Note: every value here is a machine-learned estimate of the named method's result; none was calculated or measured. Some random noise has been added.

The ML-predicted hybrid DFT (HSE06) functional places the total vacancy-dopant binding energy for a vacant site bordered by two Al and two C in substitutional positions in Si-I (remark: all defects neutral) at about 2.5 eV.
The ML-predicted hybrid DFT (HSE06) prediction for the Eb (positive = bound) for neutral pair from neutral constituents of the C-Al pair (C_i–Al_i) in zinc-blende Si0.5Ge0.5 (F-43m, long-range-ordered alloy) is 2.05 eV.
The ML-predicted hybrid DFT (HSE06) data give the binding energy (positive if they attract) (between neutral defects) for Cr on Si's site next to Ru on Si's site in diamond cubic Si (Fd-3m) as 1.22 eV.
Using ML-predicted hybrid DFT (HSE06), we find that the total binding energy (fully separated minus clustered, neutral charge states throughout) for a vacancy decorated with two Al and two Ga on adjacent substitutional sites in Si-I is 5.1 eV.
Note on the S_i defect added to a cluster of one Se substituted next to a vacancy in diamond-cubic germanium: attachment energy (one extra neutral interstitial joining a neutral cluster, positive if bound) with ML-predicted hybrid DFT (HSE06) is 2.9 eV.
The ML-predicted hybrid DFT (HSE06) prediction for the neutral-interstitial binding energy of an extra Co atom between lattice sites attached to a cluster of three Se substituted next to a vacancy in diamond-cubic Ge (Fd-3m) is 2.0 eV.
For the La_Si–Li_Si pair in Si-I, the ML-predicted hybrid DFT (HSE06) Eb (neutral defects, positive = bound) is 2.9 eV.
The table lists the ML-predicted hybrid DFT (HSE06) total association energy (energy released when the vacancy and all dopants come together, all species neutral) for a vacant site bordered by one Bi and one Ge in substitutional positions in silicon (Si) as about 2.85 eV.
Entry for a vacancy with four Be on neighbouring lattice sites in α-germanium with interstitial vanadium attached (remark: all defects neutral): ML-predicted hybrid DFT (HSE06) interstitial trapping energy = 2.15 eV.
ML-predicted hybrid DFT (HSE06) predicts the binding energy (positive if they attract) (between neutral defects) for Co on Si's site next to W on Ge's site in zinc-blende SiGe (F-43m, an ordered alloy) to be about 1.1 eV.
For the complex formed by a chromium interstitial and a substitutional chlorine atom in diamond-cubic Ge, ML-predicted hybrid DFT (HSE06) gives the pair binding energy (positive = bound) for neutral pair from neutral constituents as 1.7 eV.
Within the ML-predicted hybrid DFT (HSE06) approximation, the trapping energy (energy released when the neutral cluster binds one more neutral interstitial) for a dopant-vacancy complex of composition As4V in Si-I after capturing an interstitial Cu atom takes the value 2.6 eV.
With ML-predicted hybrid DFT (HSE06), the pairing energy (energy released on pairing) for neutral defects for N_Ge-Ag_Ge in Ge is about 1.4 eV.
Going by ML-predicted hybrid DFT (HSE06), the trap binding energy (last interstitial only, all species neutral, positive if trapped) for the vacancy-dopant cluster Be4V in Ge with Ag at an interstitial site attached should be 2.61 eV.
The predicted trap binding energy (last interstitial only, all species neutral, positive if trapped) for a single Nb interstitial attached to a complex of one vacancy and four N on adjoining lattice sites in diamond-cubic Ge (Fd$\bar{3}$m), using ML-predicted hybrid DFT (HSE06), is 2.7 eV.
Our ML-predicted hybrid DFT (HSE06) estimate of the cumulative binding energy for a complex of one vacancy and three As and one B on adjoining lattice sites in α-germanium (remark: all defects neutral) is about 4.71 eV.
The value we adopt for the ML-predicted hybrid DFT (HSE06) binding energy (positive if they attract) (between neutral defects) of the (Ru(Ge) + Taᵢ) complex in zincblende SiGe (compositionally ordered alloy) is 2.1 eV.
